# A fitted model's guesses for known or invented materials (not first-principles results)

Within ML-r²SCAN with HSE06's shift, amorphous Ta38Nb38Si24 oxide (remark: a learned potential made the glass; this method failed a lab check) is found to have a predicted Tauc band gap of 4.44 eV.
a-As7Se76Ti17 was studied in ML-r²SCAN with HSE06's shift (remark: a learned potential made the glass; this method failed a lab check), where its predicted Tauc band gap equals 1.43 eV.
Within ML-r²SCAN with HSE06's shift, a-B0.38Si0.32Al0.3O1.029N0.42 (remark: a learned potential made the glass; this method failed a lab check) is found to have a predicted Tauc band gap of 5.51 eV.
amorphous Al84Y16 oxynitride with 50% N was studied in ML-r²SCAN with HSE06's shift (remark: a learned potential made the glass; this method failed a lab check), where its predicted Tauc band gap equals 4.17 eV.
a-As23Sb6Se71 was studied in ML-r²SCAN with HSE06's shift (remark: a learned potential made the glass; this method failed a lab check), where its predicted Tauc band gap equals 1.45 eV.
a-As33Ga5Se62 was studied in ML-r²SCAN with HSE06's shift (remark: a learned potential made the glass; this method failed a lab check), where its predicted Tauc band gap equals 1.53 eV.
amorphous 85.1SiO2-11.5Ta2O5-3.4B2O3 (mol%) was studied in ML-r²SCAN with HSE06's shift (remark: a learned potential made the glass; this method failed a lab check), where its predicted Tauc band gap equals 5.54 eV.
amorphous 81.3HfO2-7Ta2O5-11.8ZrO2 (mol%) was studied in ML-r²SCAN with HSE06's shift (remark: a learned potential made the glass; this method failed a lab check), where its predicted Tauc band gap equals 5.05 eV.